Surrogate-model predictions

Calculations on Sr(001) on Ta2O5(110) (B-type pentoxide structure) with estimated r2SCAN+rVV10 (remark: this method failed a lab check: a work of adhesion's change between two substrates) yield a W$_{sep}$ of 1.84 J m-2. With estimated r2SCAN+rVV10, we obtain for hexagonal SrAg$_5$(11$\bar{2}$1) with a cubic ZrRu(100) overlayer a W$_{sep}$ of 2.67 J m-2. With estimated r2SCAN+rVV10, we obtain for ilmenite-type CaSnO$_3$(01$\bar{1}$2) with a hexagonal Mg(10$\bar{1}$0) overlayer (remark: this method failed a lab check: work of separation) a W$_{sep}$ of 1.82 J m-2. Calculations on α2-Ti$_3$Al(0001) with a hexagonal Pt$_2$Ge(11$\bar{2}$1) overlayer with estimated r2SCAN+rVV10 yield a W$_{sep}$ of 4.45 J m-2. Calculations on rhombohedral CaSnF$_6$(01$\bar{1}$2) with an orthorhombic Ba$_3$P$_4$(010) overlayer with estimated r2SCAN+rVV10 yield a W$_{sep}$ of 0.85 J m-2. With estimated r2SCAN+rVV10, we obtain for tetragonal Sr$_2$TiO$_4$(001) with a tetragonal GeO$_2$(100) overlayer a W$_{sep}$ of 0.6 J m-2. With estimated r2SCAN+rVV10, we obtain for hexagonal TaB$_2$(10$\bar{1}$1) with a tetragonal Ti$_5$Se$_4$(100) overlayer a W$_{sep}$ of 0.87 J m-2. Calculations on P63/mmc V2AlC(0001) on Fm-3m RbBr(100) with estimated r2SCAN+rVV10 (remark: this method failed a lab check: work of separation) yield a W$_{sep}$ of 0.52 J m-2. With estimated r2SCAN+rVV10, we obtain for the La(001)/MgSiN$_2$(100) (β-NaFeO2 structure) interface (remark: this method failed its lab check) a W$_{sep}$ of 2.04 J m-2. With estimated r2SCAN+rVV10, we obtain for monoclinic Ni$_3$Sn$_4$(100) with a perovskite Ti$_3$AlC(100) overlayer a W$_{sep}$ of 3.11 J m-2. Calculations on Fm-3m Pt(100) on R-3m TlBiS2(01-12) with estimated r2SCAN+rVV10 (remark: this method failed a lab check: work of separation) yield a W$_{sep}$ of 2.26 J m-2. Calculations on C15 MgCu$_2$(110) with a cubic CoAl(110) overlayer with estimated r2SCAN+rVV10 yield a W$_{sep}$ of 3.31 J m-2.